# Learned estimates of DFT results for real and hypothetical materials

Crystal, Space group, Case, Method, Remark, Result
Ru host with N solute at T = 600 K, -, -, ML-r2SCAN meta-GGA, -, Gibbs energy of GB segregation -1.14 eV
In2 S5 Sn2, #12, -, ML-DD-r2SCANH with spin-orbit coupling, -, predicted electronic band gap 0.94 eV
"SrGeO3/NaSbO3, pseudomorphic on SrTiO3(001)", -, -, an ML model of a dielectric-dependent hybrid+SOC, this method failed a lab check, valence band discontinuity ΔEv (positive if higher in SrGeO3) 0.94 eV
(010) Ca1 Ge2 Se4 surface, #57, from the bulk band edges, ML-HSE06 hybrid DFT, -, ionization potential 5.46 eV